Surrogate-model predictions

Compound; Method; Remark; Result
Ca(001) in contact with NbSi₂(0001) (C40 type); surrogate r2SCAN+rVV10; this method has passed no lab check, and failed one on pairs that react; interfacial cleavage energy 1.93 J m⁻²
NiS(112̄0) [R3m] with a Pm(0001) [P6₃/mmc] overlayer; surrogate r2SCAN+rVV10; -; work of separation (WoS) 3.52 J m⁻²
Sr₂Sn(101) [Pnma] with an IrO₂(101) [P4₂/mnm] overlayer; surrogate r2SCAN+rVV10; this method failed a lab check: work of separation; work of separation (WoS) 2.98 J m⁻²
FePd(101) [P4/mmm] with a Nb(111) [Im3̄m] overlayer; surrogate r2SCAN+rVV10; -; work of separation (WoS) 3.59 J m⁻²
Cu₂HgSiTe₄(001) [I4̄2m] with a BaNb₄O₆(001) [P4/mmm] overlayer; surrogate r2SCAN+rVV10; this method failed a lab check: work of separation; work of separation (WoS) 0.97 J m⁻²
Fm-3m GdSb(100) on Fd-3m LiGa(110); surrogate r2SCAN+rVV10; -; work of separation (WoS) 1.27 J m⁻²
WC(112̄0) [P6̄m2] with a CoGa(110) [Pm3̄m] overlayer; surrogate r2SCAN+rVV10; -; work of separation (WoS) 3.89 J m⁻²
Fm-3m TiN(100) on P21/m TaS3(10-1); surrogate r2SCAN+rVV10; -; work of separation (WoS) 0.77 J m⁻²